Rough figures, taken from calculations and perturbed at random

When La migration by the interstitial mechanism in SiC [F-43m] (3C, charge +3) is calculated with approximate HSE06, the migration energy (in all three dimensions) is 3.11 eV.
We ran approximate HSE06 on Hf interstitial with charge +2 in AlN (wurtzite) and found that its migration barrier (within the (0 0 1) plane) is 2.66 eV.
When interstitial B diffusion in MgO [Fm-3m] (rock-salt, charge +3) is calculated with approximate HSE06, the long-range migration barrier (in all three dimensions) is 2.49 eV.
When Fe_int^+3 in θ-Al2O3 (unpaired electrons: 5) is calculated with approximate r2SCAN, the rate-limiting migration barrier (along [0 1 0]) is 0.39 eV.
When N migration by the interstitial mechanism in Co [P63/mmc] (hcp) is calculated with approximate r2SCAN, the migration barrier (within the (0 0 1) plane) is 1.85 eV.
When Cl atom at an interstitial site with charge -1 in zircon, ZrSiO4 is calculated with approximate r2SCAN (remark: In r2SCAN a form with the displaced host atom further from the guest, or the host further rearranged, lies up to 0.5 eV below the lowest compact form), the activation energy for migration (along [0 0 1]) is 0.56 eV.
When vacancy-mediated N diffusion in InP [F-43m] (zinc-blende, on P's site, paired with a vacancy of P, charge +1) is calculated with approximate HSE06, the activation energy for migration (in all three dimensions) is 2.46 eV.
We ran approximate r2SCAN on the -6 state of Hf-site Mg with an adjacent Hf vacancy in HfO2 [P21/c] (monoclinic) (remark: The guest and the vacancy have formal charges of one sign, so they may repel, and be kept together only by the definition) and found that its migration enthalpy (along [0 0 1]) is 1.31 eV.
We ran approximate HSE06 on migration of interstitial Li in BeO [P63mc] (wurtzite, charge +1) and found that its activation energy for migration (within the (0 0 1) plane) is 1.48 eV.